crystal; symmetry; theory; predicted energy band gap [eV]
Ca2GdRuO6; P21/c; ML-HSE; 2.42